Estimated by a model fitted to DFT

cubic Mo3Ge(100)/monoclinic InNbO4(11-1) junction
functional: ML-r2SCAN+rVV10
remark: this method failed a lab check: work of separation
work of separation W_sep: 1.95 J/m2

cubic MgCu2(100)/W(100) (Pm-3n) junction
functional: ML-r2SCAN+rVV10
work of separation W_sep: 4.36 J/m2

orthorhombic SrRuO3(100)/tetragonal Pt2Si(112) junction
functional: ML-r2SCAN+rVV10
work of separation W_sep: 2.69 J/m2

Fm-3m Ag(110) on Pm-3m LaSn3(100)
functional: ML-r2SCAN+rVV10
work of separation W_sep: 1.61 J/m2

cubic PdAs2(110)/tetragonal CuGaTe2(110) junction
functional: ML-r2SCAN+rVV10
remark: this method failed a lab check: work of separation
work of separation W_sep: 1.12 J/m2

Pm-3m LuPd(110) on Pnma Pt2Ge3(100)
functional: ML-r2SCAN+rVV10
work of separation W_sep: 2.99 J/m2

tetragonal Ti2N(110)/trigonal Zr5Te6(11-20) junction
functional: ML-r2SCAN+rVV10
work of separation W_sep: 2.48 J/m2

R-3m LiPb(11-20) on P-62m Pd2Si(10-10)
functional: ML-r2SCAN+rVV10
work of separation W_sep: 1.83 J/m2